Estimates, from a fitted model

Columns: ML-estimated band gap [eV]; ML-estimated characteristic Debye temperature [K]; ML-estimated incompressibility [GPa]; ML-estimated total thermal conductivity [W/(m K)]
Al0.8Y0.2N, 4.48, 700, 170, 5.2
C2/c LaNb0.04Ta0.96O4, 4.31, 380, 130, 2.33
Ag6 Br1 S5 Sb1, 1.42, 160, 42, 0.207
Sr2ZnO2Cu2Se1.16S0.84, 2.38, 290, 75, 1.66
Ca1 P2, 1.44, 400, 50, 2.90
K1 O2 Tb1, 5.42, 390, 90, 4.68
Ba2 O6 S1 Sr1, 5.26, 340, 90, 1.59
Mo3 O16 Rb2 Te3, 3.17, 270, 41, 1.26
CsZr0.26W1.74O6, 3.44, 280, 69, 1.50
K3 O16 Pr3 Sb4, 3.67, 430, 110, 2.55
Ta1.25Nb0.75O5, 3.61, 400, 130, 2.83
Rb2Sn0.6Zr1.4Hg3O8, 2.92, 240, 74, 0.88
Ca10 Cs6 N18 Si7, 3.30, 400, 80, 2.27
Fd-3m Li2Sn3CuS8, 1.28, 300, 60, 1.36
AgAs0.9P0.1Se2, 1.40, 190, 48, 0.444
Ca1 K2 Nb2 O7, 3.60, 460, 90, 1.81
Al1 Cu1 Se4 Si1, 2.75, 270, 52, 1.92
Lu0.1Nd0.9VO4, 3.59, 400, 120, 6.7
Cd1 Cr1 O6 Sr2, 1.84, 350, 110, 2.16
Pna21 MnSi0.3Ge0.7N2, 2.84, 580, 170, 9.2
Mo0.98Nb0.02Se2, 1.44, 250, 45, 27.3
RbEuP0.25As0.75O4, 2.80, 300, 60, 2.63
O7 Rb4 V2 (P-3m1), 3.52, 230, 29, 1.26
K1 La1 Sn1 Te4, 1.17, 130, 17, 0.67
Ca1 Ce1 O3, 3.85, 450, 120, 4.51
C2/m Cs3Tb2TmTe6, 2.09, 160, 28, 0.89
In0.1Fe0.9N, 0.40, 490, 170, 16.1
Ce2 Cr1 S6 Tb1, 1.00, 300, 80, 1.01
Cr2GeO4, 2.33, 500, 130, 3.61
Cd1 Mg1 Se2, 2.80, 210, 52, 3.71
Fm-3m Na3TmCl6, 6.59, 230, 21, 1.23
TaIn0.94Ni0.06O4, 4.60, 450, 200, 5.1